Rough figures, taken from calculations and perturbed at random

Within approximate r2SCAN, Au hopping between interstitial positions in hexagonal silicon carbide (space group P63mc) (4H, 1+ charge state) is found to have a migration barrier in the (0 0 1) plane of 1.22 eV.